Formula, Symmetry, System, Method, Remark, Result
Os(0001) on NaCl(110), -, -, ML-r2SCAN+rVV10, this method failed a lab check, work of separation 0.6 J/m²
KRaPS4, Pnma, -, ML-r2SCAN and r2SCAN+rVV10, -, electronic permittivity 4.0
GaN/a-B₀.₆Ba₀.₄O₁.₁₁N₀.₁₂ interface, -, -, ML-r2SCAN with hybrid band edges, a learned potential made the glass; this method failed a lab check, electron barrier 2.3 eV
Pb(001) on Al-ended Ti3AlC2(0001) (312 MAX structure), -, -, ML-r2SCAN+rVV10, this method failed a lab check, work of separation 1.2 J/m²
Re(0001) on MgCO₃(10−14), -, -, ML-r2SCAN+rVV10, this method failed a lab check, work of separation 0.6 J/m²
"amorphous SiO₂/HfO₂ with a mixed-oxide dipole layer (75% Al, 25% Te)", -, -, ML-r2SCAN, a learned potential made the glass; this method failed a lab check; the HfO2 is largely crystalline, threshold shift -0.07 V
tetragonal GeLaNRh, #129, "neutral Rh vacancy defect, Rh-rich", ML-r2SCAN, -, formation energy 1.9 eV
amorphous Sb25As10Ge65, -, -, ML-r2SCAN+D3, a learned potential made the glass, formation energy 0.0 eV/atom